The following values are all machine-learning estimates of the named functional's results, rather than calculations or measurements. Some random noise has been added.

ML-r2SCAN puts the segregation energy (best interface site versus semiconductor bulk, negative values favour pile-up) for the Zn_i defect at the Au/Si(111) interface (remark: an idealized interface) at -2.59 eV.
Applied to Sn substituting for Si at the interface of Si(110) with an overlayer of ScGa3 (remark: an idealized interface), ML-r2SCAN gives the segregation energy as about -0.3 eV.
In the case of an extra C atom between lattice sites where PdGa meets Si(110) (remark: an idealized interface), the dopant segregation energy (positive if the dopant prefers the semiconductor interior to every interface site) from ML-r2SCAN is -2.1 eV.
Based on ML-r2SCAN, the segregation energy (final minus initial energy as the dopant leaves the semiconductor interior for the best interface site) for the Ru_i defect at the plane of contact between FeGe (FeSi type) and Ge(001) (remark: an idealized interface) is estimated at -3.2 eV.
The short answer is that the ML-r2SCAN segregation energy (dopant energy at the best interface site minus that inside the semiconductor) for S substituting for Si at the plane of contact between amorphous Y0.8Ta0.2O1.7 and SiGe3(001) (remark: an idealized interface; a learned potential made the glass) is about -1.53 eV.
The ML-r2SCAN number for the interfacial segregation energy (energy at the preferred interface site, taking the semiconductor interior as zero) of one B atom in place of a host Si atom at the junction of Nb6C5 and Si(111) (remark: an idealized interface) is -1.0 eV.
In this work, the segregation energy for an interstitial C atom at an interface site in the WGe2/Si(110) stack (remark: an idealized interface) at the ML-r2SCAN level is -1.42 eV.
The ML-r2SCAN segregation energy (minimum dopant energy over interface sites minus its energy within the semiconductor) for a single Ru interstitial sitting between the Na (bcc) film and the Si(001) surface (remark: an idealized interface) is -1.0 eV.
Q: What is the ML-r2SCAN interface segregation energy for C at a site normally held by Si at the Si(001) face beneath a layer of amorphous Ga2O3 (remark: an idealized interface; a learned potential made the glass)? A: about -1.83 eV.
Turning to CaGe on Si(001) with a single Nb interstitial at the interface (remark: an idealized interface), the ML-r2SCAN dopant segregation energy (best interface site relative to the semiconductor interior, negative if the interface is preferred) amounts to -0.6 eV.
With exchange and correlation described by ML-r2SCAN, the dopant segregation energy (best interface site relative to the semiconductor interior, negative if the interface is preferred) for the Ti interstitial in the interfacial region of WGe2 (MoSi2 type)/Si(110) (remark: an idealized interface) is -1.2 eV.
Within ML-r2SCAN, the interface segregation energy (referenced to the dopant inside the semiconductor, negative if the best interface site attracts it) for PtGe2 on Ge(001) with the Li interstitial at the interface (remark: an idealized interface) comes to -0.91 eV.
Based on ML-r2SCAN, the segregation energy for one Se atom in place of a host Si atom placed at the Ti3Pt5 (relaxed from COD 1522192)-on-Si(111) interface (remark: an idealized interface) is estimated at -1.9 eV.
Result for the Pt3Si (cementite type)/Ge(111) interface with one Ru atom in an interstitial position (remark: an idealized interface), ML-r2SCAN level, interface segregation energy: -3.02 eV.
